Estimated by a model fitted to DFT

Formula & Space group & System & Theory & Result \\
\hline
diamond cubic Si & Fd-3m & F on Si's site next to interstitial F & ML-HSE06 hybrid DFT & binding energy of the complex (EF at midgap, energy released on pairing) 2.63 eV \\
4H-SiC & P63mc & Sc on C's site next to Sn on C's site & ML-estimated HSE06 hybrid DFT & binding energy of the complex ((Sc_C-Sn_C)[0] from Sc_C[0] + Sn_C[0], energy released on pairing) 0.65 eV \\
theta-Al2O3 & C2/m & Cu on Al's site next to In on Al's site & surrogate HSE06 hybrid DFT & binding energy of the complex ((Cu_Al-In_Al)[0] from Cu_Al[0] + In_Al[0], energy released on pairing) 0.1 eV \\
zinc-blende SiGe & F-43m & B on Si's site next to In on Ge's site, an ordered alloy & ML-estimated HSE06 hybrid DFT & binding energy of the complex ((B_Si-In_Ge)[−2] from B_Si[−1] + In_Ge[−1], energy released on pairing) -0.28 eV \\
low quartz (O2Si) & - & chromium interstitial defect neighboring a potassium interstitial defect (Cr_i–K_i) & ML-predicted HSE06 hybrid DFT & binding energy of the complex ((Cr_i-K_i)[+3] from Cr_i[+2] + K_i[+1], energy released on pairing) -1.42 eV \\
rutile SnO2 & P42/mnm & La on Sn's site next to N on O's site & surrogate HSE06 hybrid DFT & binding energy of the complex (EF at midgap, energy released on pairing) 0.04 eV \\
wurtzite GaN & P63mc, No. 186 & lithium substituting for gallium neighboring a carbon interstitial defect (Li_Ga–C_i) & ML-estimated HSE06 hybrid DFT & binding energy of the complex ((Li_Ga-C_i)[−2] from Li_Ga[−2] + C_i[0], energy released on pairing) 1.12 eV \\
monoclinic HfO2 & P21/c & La on Hf's site next to interstitial Ni & surrogate HSE06 hybrid DFT & binding energy of the complex ((La_Hf-Ni_i)[−1] from La_Hf[−1] + Ni_i[0], energy released on pairing) 0.35 eV \\
cubic AsGa & - & carbon substituting for arsenic neighboring yttrium substituting for gallium (CAs–YGa) & surrogate HSE06 hybrid DFT & binding energy of the complex (EF at the VBM, energy released on pairing) 0.31 eV \\
monoclinic O2Zr & P21/c, No. 14 & silver substituting for zirconium neighboring a cobalt interstitial defect (Ag_Zr–Co_i) & ML-HSE06 hybrid DFT & binding energy of the complex (Fermi level at the host's own trapped hole's level, energy released on pairing) 0.41 eV \\
beta-Ga2O3 & C2/m & Be on Ga's site next to Mo on Ga's site & ML-estimated HSE06 hybrid DFT & binding energy of the complex ((Be_Ga-Mo_Ga)[−1] from Be_Ga[−1] + Mo_Ga[0], energy released on pairing) 0.09 eV \\
α-quartz GeO2 & P3121 & Ba on Ge's site next to interstitial Be & ML-HSE06 hybrid DFT & binding energy of the complex ((Ba_Ge-Be_i)[0] from Ba_Ge[−2] + Be_i[+2], energy released on pairing) 3.57 eV \\